compound	symmetry	system	theory	work function [eV]
orthorhombic Sm4Hf2C3	Amm2	(210) face	ML-r2SCAN	3.0
hexagonal TaRh3	P63/mmc	(10-12) face	ML-r2SCAN	4.5
trigonal PbZr2Mg2	P-3m1	(10-12) face	ML-r2SCAN	3.8
orthorhombic TaZn	Cmcm	(001) face	ML-PBEsol	4.5
trigonal Rh2Ir	P-3m1	(11-21) face	ML-r2SCAN	5.2
monoclinic BaZn4CoGe3Rh4	P2/m	(001) face	ML-PBEsol	1.7
Hf2Al2VZn3	Pm	(100) surface	ML-r2SCAN	4.3
orthorhombic Sr2Zr2Ni4P3Se	Pmma	(001) face	ML-r2SCAN	2.6